Estimated by a model fitted to DFT

Calculations on Pm-3n W(100) on P42/nmc Nb4O5(100) with ML-r2SCAN+rVV10 yield a work per unit area to separate the interface into two free surfaces of 4.7 J/m2.

With ML-r2SCAN+rVV10, we obtain for monoclinic molybdenum dioxide (10-1) deposited on strontium chloride (111) (remark: this method failed a lab check: work of separation) a work per unit area to separate the interface into two free surfaces of 0.5 J/m2.

With ML-r2SCAN+rVV10, we obtain for TiIr3 (100) deposited on barium orthoplumbate (001) (remark: this method failed a lab check: work of separation) a work per unit area to separate the interface into two free surfaces of 2.5 J/m2.

With ML-r2SCAN+rVV10, we obtain for tantalum diboride (0001) deposited on YbHg (100) a work per unit area to separate the interface into two free surfaces of 3.4 J/m2.

With ML-r2SCAN+rVV10, we obtain for Fd-3m YPt2(111) on Cmcm Al2TiO5(010) (remark: this method failed a lab check: work of separation) a work per unit area to separate the interface into two free surfaces of 1.8 J/m2.

With ML-r2SCAN+rVV10, we obtain for CuAu3 (110) deposited on nickel (100) a work per unit area to separate the interface into two free surfaces of 3.4 J/m2.

Calculations on F-43m ZnS(110) on Fm-3m KI(100) with ML-r2SCAN+rVV10 yield a work per unit area to separate the interface into two free surfaces of 0.2 J/m2.

Calculations on nickel monoaluminide (110) deposited on Th3Sb4 (110) with ML-r2SCAN+rVV10 (remark: this method failed a lab check: work of separation) yield a work per unit area to separate the interface into two free surfaces of 1.9 J/m2.

With ML-r2SCAN+rVV10, we obtain for tantalum nitride (10-10) [P-62m] deposited on calcium bromide (110) (remark: this method failed a lab check: work of separation) a work per unit area to separate the interface into two free surfaces of 0.7 J/m2.

With ML-r2SCAN+rVV10, we obtain for tantalum trisulfide (10-2) deposited on zirconium ditelluride (0001) a work per unit area to separate the interface into two free surfaces of 0.2 J/m2.

Calculations on the interface between nickel (111) and zirconia (110) (polar orthorhombic hafnia type) with ML-r2SCAN+rVV10 (remark: this method failed a lab check: a work of adhesion's change between two substrates) yield a reversible work per unit area to separate the interface into two free surfaces of 1.8 J/m2.

With ML-r2SCAN+rVV10, we obtain for R-3m KYS2(0001) on Fm-3m K2O(111) a work per unit area to separate the interface into two free surfaces of 0.8 J/m2.

Calculations on F-43m NiMnSb(100) on Pnnm CaCl2(100) with ML-r2SCAN+rVV10 (remark: this method failed a lab check: work of separation) yield a work per unit area to separate the interface into two free surfaces of 0.7 J/m2.

With ML-r2SCAN+rVV10, we obtain for scandium diboride (11-20) deposited on silicon (100) (remark: this method failed a lab check: work of separation) a work per unit area to separate the interface into two free surfaces of 2.9 J/m2.

Calculations on thorium monoselenide (100) deposited on TbHg (100) with ML-r2SCAN+rVV10 yield a work per unit area to separate the interface into two free surfaces of 1.7 J/m2.

With ML-r2SCAN+rVV10, we obtain for C2/m TiO(201) on Im-3m Fe(110) a work per unit area to separate the interface into two free surfaces of 3.5 J/m2.

Calculations on CoSn (10-10) deposited on gallium antimonide (111)B with ML-r2SCAN+rVV10 (remark: this method failed a lab check: work of separation) yield a work per unit area to separate the interface into two free surfaces of 1.7 J/m2.

With ML-r2SCAN+rVV10, we obtain for PrCd (111) deposited on Mo5Ge3 (101) a work per unit area to separate the interface into two free surfaces of 3 J/m2.

With ML-r2SCAN+rVV10, we obtain for YMg (110) deposited on ruthenium dioxide (110) a work per unit area to separate the interface into two free surfaces of 5.8 J/m2.

Calculations on strontium sulfide (100) deposited on cubic zirconia (111) with ML-r2SCAN+rVV10 yield a work per unit area to separate the interface into two free surfaces of 0.6 J/m2.

Calculations on zirconium (10-10) deposited on SrPd5 (0001) with ML-r2SCAN+rVV10 yield a work per unit area to separate the interface into two free surfaces of 5 J/m2.

With ML-r2SCAN+rVV10, we obtain for gold (111) deposited on fcc cobalt (100) a work per unit area to separate the interface into two free surfaces of 3.3 J/m2.

With ML-r2SCAN+rVV10, we obtain for tungsten disilicide (110) deposited on sodium oxide (111) (remark: this method failed a lab check: work of separation) a work per unit area to separate the interface into two free surfaces of 0.6 J/m2.

Calculations on strontium fluoride (110) deposited on NaInSe2 (10-14) with ML-r2SCAN+rVV10 yield a work per unit area to separate the interface into two free surfaces of 0.6 J/m2.